Approximate values from a learned model (not calculations).

We ran ML-r2SCAN meta-GGA on FrMgAl3 in I-4m2, no. 119 and found that its predicted bandgap is 0.0 eV.
We ran ML-r2SCAN meta-GGA on a (10-1) slab of Nd5Hf4Te4N3O in C2/m, no. 12 and found that its Ead of H using r²SCAN is -0.9 eV.
When BaSrAgZn in Amm2 is calculated with ML-r2SCAN meta-GGA, the rigidity modulus is 9 GPa.
We ran ML-r2SCAN meta-GGA on Mo in Ir at 450 K and found that its free energy of solute segregation to grain boundaries is -0.2 eV.
We ran ML-r2SCAN meta-GGA on HfTaNiP2 in C2/m, no. 12 and found that its formation energy is -1.0 eV/atom.
When amorphous (SiO2)0.844(B2O3)0.081(Al2O3)0.046(Na2O)0.029 is calculated with ML-r2SCAN with HSE06's shift (remark: a learned potential made the glass; this method failed a lab check), the predicted band gap energy by the Tauc method is 7.5 eV.
We ran ML-r2SCANh on GeC (germanium carbide) in Pa-3, no. 205 (remark: without LO-TO splitting) and found that its maximum zone-center phonon frequency (no LO-TO splitting) is 845 cm-1.
We ran an ML model of a learned potential on amorphous Ga5Ge19Te40S36 and found that its ρ_mass is 4.2 g/cm3.
We ran ML-r2SCAN meta-GGA on a (151) slab of Ta2W2B in Cmcm, no. 63 and found that its E_surf is 3.6 J/m^2.
We ran ML-r2SCAN+rVV10 on amorphous (TiO2)0.649(SiO2)0.27(Al2O3)0.081 (remark: a learned potential made the glass) and found that its E_form is -3.2 eV/atom.
We ran ML-HSE06 hybrid DFT on PdNbF6 in C2/m and found that its ε∞ is 2.5.
When Ce4O4Br3Cl in Amm2, no. 38 is calculated with ML-HSE06 hybrid DFT (remark: without LO-TO splitting), the maximum zone-center phonon frequency (no LO-TO splitting) is 487 cm-1.
When Ir (001)/LiF (001) is calculated with ML-r2SCAN+rVV10 with HSE06 band edges, the Schottky barrier to the conduction band is 6.7 eV.
When Mo80Fe20 glass (at.%) is calculated with ML-r2SCAN meta-GGA (remark: a learned potential made the glass), the mass density ρm is 9.6 g/cm3.
When the (103) surface of LaIr2GaSi in P4/nmm is calculated with ML-DFT-LDA, the electron work function is 4.1 eV.
When Cu2MnTe4 in Imma, no. 74 is calculated with ML-r2SCAN meta-GGA, the compression modulus is 53 GPa.